Surrogate-model predictions

Task: estimate the ML-r2SCAN+rVV10 result for rock-salt KI(100) on a tetragonal BaWO4(001) substrate.
Answer: work per unit area to separate the interface into two free surfaces 0.3 J/m^2

Task: estimate the ML-r2SCAN+rVV10 result for delafossite PtCoO2(0001) on a hexagonal SrIn2P2(0001) substrate (remark: this method failed a lab check: work of separation).
Answer: work per unit area to separate the interface into two free surfaces 3.69 J/m^2

Q: What does ML-r2SCAN+rVV10 give for cubic MgPd(100) on a cubic RbAu(100) substrate (remark: this method failed a lab check: work of separation)?
A: The work per unit area to separate the interface into two free surfaces is 1.47 J/m^2.

Task: estimate the ML-r2SCAN+rVV10 result for rock-salt ThP(100) on a rock-salt LiF(100) substrate (remark: this method failed a lab check: work of separation).
Answer: work per unit area to separate the interface into two free surfaces 0.59 J/m^2

Q: What does ML-r2SCAN+rVV10 give for trigonal PtSe2(0001) on a tetragonal InGaAs2(100) [zincblende (110)] substrate (remark: this method failed a lab check: work of separation)?
A: The work per unit area to separate the interface into two free surfaces is 0.32 J/m^2.

Q: What does ML-r2SCAN+rVV10 give for P-3m1 Ta2C(01-11) on P21 Te2O5(001) (remark: this method failed a lab check: work of separation)?
A: The work per unit area to separate the interface into two free surfaces is 3.35 J/m^2.

Q: What does ML-r2SCAN+rVV10 give for Im-3m Fe(110) on C2/m CuAl(10-1)?
A: The work per unit area to separate the interface into two free surfaces is 3.37 J/m^2.

Task: estimate the ML-r2SCAN+rVV10 result for hexagonal SrAg5(0001) on a hcp Os(10-11) substrate.
Answer: work per unit area to separate the interface into two free surfaces 3.25 J/m^2